Provenance: each value below was estimated by a machine-learned model emulating the named method, and none was calculated or measured. Some random noise has been added.

With exchange and correlation described by ML-HSE06, the pair binding energy (neutral charge states, negative if unbound) for N at an interstitial site in the first coordination shell of one Se atom in place of a host O atom in SrTiO3 is 0.05 eV.
For reference, the ML-HSE06 association energy (energy released on pairing, with all species neutral) for the Nb_Ga substitutional defect immediately neighbouring the P_As substitutional defect in InGaAs2 is about 0.4 eV.
The ML-HSE06 prediction for the association energy (energy released on pairing, with all species neutral) of a defect pair in crystalline InGaZnO4, with Ga and Zn ordered in rows with the Nb_Zn substitutional defect next to one Co atom in place of a host Ga atom is 1.3 eV.
For a pair of adjacent defects in wurtzite AlN comprising an empty N lattice site and Bi at a site normally held by Al, ML-HSE06 gives the neutral binding energy (referenced to the two isolated neutral defects, positive if pairing is favoured) as about 3.5 eV.
At the ML-HSE06 level, the neutral-state binding energy for Mg substituting for Ge and one Ga atom in place of a host Ge atom on neighbouring sites in quartz-type GeO2 is 1.2 eV.
The ML-HSE06 value of the binding energy (neutral pair relative to its separate neutral parts, positive if bound) for the first-neighbour pair formed by the Li interstitial and the H interstitial in wurtzite GaN is 1.22 eV.
In ML-HSE06, the neutral binding energy (referenced to the two isolated neutral defects, positive if pairing is favoured) associated with a defect pair in bixbyite In2O3 with an extra Mn atom between lattice sites next to substitutional W on the In site is 0.5 eV.
Estimated complex binding energy (sum of the two neutral formation energies minus that of the neutral pair) for interstitial Zn with the Zr_i defect as its nearest neighbour in α-quartz SiO2 (ML-HSE06): 0.9 eV.
ML-HSE06 | the Ta-on-Ti substitution as a nearest neighbour of one Pt atom in an interstitial position in TiO2 (P42/mnm) (remark: all defects neutral) | defect-defect binding energy | 0.4 eV
Entry for Cr occupying one Mo site as a nearest neighbour of an extra Pd atom between lattice sites in MoS2 (P63/mmc): ML-HSE06 pair binding energy (neutral charge states, negative if unbound) = 1.03 eV.
For a system consisting of a pair of adjacent defects in β-Ga2O3 comprising substitutional Te on the O site and the Ni_i defect (remark: all defects neutral), the ML-HSE06 pair binding energy is about -0.6 eV.
